# Approximate values from a learned model for materials that may not exist

Q: What does ML-r²SCAN+rVV10 give for a-Ga–Ge (52 at.% Ga and 48 at.% Ge) (remark: a learned potential made the glass)?
A: The density is 5.53 g/cm³.

Q: What does ML-r²SCAN+rVV10 give for a-HfNbYOx (Hf:Nb:Y = 55:33:12) (remark: a learned potential made the glass)?
A: The density is 7.24 g/cm³.

Task: estimate the ML-r²SCAN+rVV10 result for amorphous Ti49Nb35Lu16 oxide (remark: a learned potential made the glass).
Answer: density 5.04 g/cm³

Task: estimate the ML-r2SCAN result for Zr–W–Cu–Si metallic glass (62 at.% Zr, 16 at.% W, 15 at.% Cu and 7 at.% Si) (remark: a learned potential made the glass).
Answer: density 8.26 g/cm³

Task: estimate the ML-r²SCAN+rVV10 result for amorphous Sb28Si39Se33 (remark: a learned potential made the glass).
Answer: density 4.22 g/cm³

Q: What does ML-r2SCAN give for amorphous Co83Sc8Zr9 (remark: a learned potential made the glass)?
A: The density is 7.94 g/cm³.

Q: What does ML-r²SCAN+rVV10 give for a-Ga–Ge–Te–Se (22 at.% Ga, 10 at.% Ge, 52 at.% Te and 16 at.% Se) (remark: a learned potential made the glass)?
A: The density is 5.22 g/cm³.

Q: What does ML-r²SCAN+rVV10 give for a-Ge–Sb–Te (30 at.% Ge, 16 at.% Sb and 54 at.% Te) (remark: a learned potential made the glass)?
A: The density is 5.67 g/cm³.

Task: estimate the ML-r²SCAN+rVV10 result for amorphous Ga42Hf22Al20Sn16 oxide (remark: a learned potential made the glass).
Answer: density 6.22 g/cm³

Q: What does ML-r²SCAN+rVV10 give for a-Sn–Ge–Te–Se (25 at.% Sn, 18 at.% Ge, 46 at.% Te and 11 at.% Se) (remark: a learned potential made the glass)?
A: The density is 5.67 g/cm³.

Q: What does ML-r²SCAN+rVV10 give for amorphous Si39La34Hf20Ti7 oxide (remark: a learned potential made the glass)?
A: The density is 5.32 g/cm³.

Q: What does ML-r²SCAN+rVV10 give for a-HfLaTaOx (Hf:La:Ta = 39:34:27) (remark: a learned potential made the glass)?
A: The density is 7.94 g/cm³.